Bi6Cu3MgMn2 (Pmma) was studied in ML-DFT-r2SCAN, where its ε_2 at 0.5 eV excluding the intraband (Drude) term equals 64.
C4ScZr3 (Pm-3m) was studied in ML-DFT-r2SCAN, where its ε_2 at 3 eV excluding the intraband (Drude) term equals 8.6.